Surrogate-model predictions

ML-estimated HSE06 run on bixbyite In2O3, complex of Ca replacing an In atom and a Zn_In substitution finished: reaction energy gain for Ca_In(-1) + Zn_In(0) → Ca_In–Zn_In(-1) = 0.36 eV
ML-HSE06 run on monoclinic ZrO2 (P21/c), W on Zr's site next to interstitial Na finished: binding energy (positive if they attract) (W_Zr(0) + Na_i(+1) → W_Zr–Na_i(+1)) = 0.19 eV
ML-HSE06 run on zinc-blende BAs, interstitial H next to interstitial Na finished: charge-neutral pair binding energy = 1.96 eV
ML-predicted r2SCAN run on fluorite-type NiSi2, Fe on the Ni site paired with a Ni vacancy finished: diffusion barrier = 3.82 eV
surrogate r2SCAN run on Al2O3, 0 state of the Se_O-V_O pair, corundum finished: migration energy = 4.96 eV
ML-r2SCAN run on SiGe, ordered as zinc blende (the real alloy is random), interstitial S with charge -2 finished: long-range migration barrier = 1.28 eV
estimated HSE06 run on anatase TiO2, Mg on Ti's site next to P on Ti's site finished: binding energy (Fermi level at the host's own trapped hole's level) = 0.28 eV
ML-estimated HSE06 run on zinc-blende GaAs (F-43m), interstitial Li and a single Si atom replacing Ga on neighbouring sites finished: complex binding energy, Si_Ga(+1) + Li_i(+1) + 2 e⁻ → Si_Ga–Li_i(0) = -0.13 eV
ML-estimated HSE06 run on beta-Si3N4 (P63/m), Fe_Si-O_N pair finished: complex binding energy, Fe_Si(-2) + O_N(-1) → Fe_Si–O_N(-3) = 0.07 eV
ML-predicted HSE06 run on quartz-type GeO2, Na atom occupying a Ge site next to a Cu_i interstitial finished: binding energy (attraction positive) for Na_Ge(-1) + Cu_i(+1) → Na_Ge–Cu_i(0) = 2.68 eV
ML-HSE06 run on diamond, complex of Be on the C sublattice and a single Pt atom replacing C at nearest-neighbour separation (remark: shallow levels aren't counted) finished: +1/0 ionization level above the VBM = 1.42 eV
ML-HSE06 run on germanium, As_Ge-K_i pair (remark: shallow levels aren't counted) finished: position of the +2/0 level above the VBM = 0.56 eV